Surrogate-model predictions

crystal & method & remark & ideal work of separation [J m⁻²] \\
\hline
rhombohedral SbI$_3$(01$\bar{1}$2) on top of trigonal BaMg$_2$Sb$_2$(0001) & ML-predicted r2SCAN+rVV10 & - & 0.53 \\
P63/mmc Ti2AlN(0001) on F-43m CdS(110) & ML-predicted r2SCAN+rVV10 & this method failed a lab check: work of separation & 2.83 \\
tetragonal MnIr(101) on top of cubic RuAl(110) & ML-predicted r2SCAN+rVV10 & - & 4.42 \\
bcc Ta(100) on top of rutile IrO$_2$(110) & ML-predicted r2SCAN+rVV10 & - & 5.5 \\